Estimates, from a fitted model

# ML-estimated band gap energy [electron volts]; ML-estimated melting temperature T_m [kelvin]
cesium stannate (Cs<sub>2</sub>SnO<sub>3</sub>), 3.78 1280
Ge0.98Ni0.02Br2, 2.80 482
ZnCr1.95Fe0.05Se4, 1.28 1498
Ba<sub>0.3</sub>Sr<sub>2.7</sub>Mn<sub>2</sub>O<sub>5</sub> (space group Immm), 2.70 1905
KInS<sub>8</sub>W<sub>2</sub>, 2.15 976
Zn<sub>0.84</sub>Cu<sub>0.16</sub>O, 2.81 1825
Pb<sub>0.9</sub>Ba<sub>0.1</sub>Te<sub>0.5</sub>Se<sub>0.35</sub>S<sub>0.15</sub>, 0.48 1153
DyBiPt<sub>2</sub>Se<sub>5</sub>, 0.64 1363
Na2ZnSi2S6 (space group Cc), 3.75 1003
La<sub>6</sub>Si<sub>3</sub>Ag<sub>2</sub>O<sub>16</sub>, 4.17 1881
Cs<sub>3</sub>Bi<sub>0.09</sub>Sb<sub>1.91</sub>Br<sub>9</sub>, 2.49 940
Sb<sub>1.36</sub>In<sub>0.64</sub>Te<sub>3</sub>, 0.35 822
MgAg<sub>2</sub>SnTe<sub>4</sub>, 1.00 971
NdRbS<sub>6</sub>Sn<sub>2</sub>, 1.85 1134
AlVTe1.5Ir0.5O8, 2.35 1122
In0.8Si0.45Ag0.55Se2, 1.82 1054
RbAgSe, 1.41 1096
K<sub>2</sub>Hg<sub>3</sub>S<sub>4</sub>, 2.53 969
AgAl<sub>0.08</sub>Ga<sub>0.92</sub>O<sub>2</sub> (space group Pna2<sub>1</sub>), 2.27 1362
Ba<sub>13</sub>Bi<sub>4</sub>Se<sub>17</sub>S<sub>2</sub>, 1.45 1545
Ba<sub>3</sub>Nb<sub>2</sub>PdO<sub>9</sub>, 2.32 2041
PrTeAlO<sub>6</sub>, 4.66 1863
Mg<sub>2</sub>VN<sub>3</sub>, 2.48 1738
HoInO<sub>3</sub>, 3.72 2361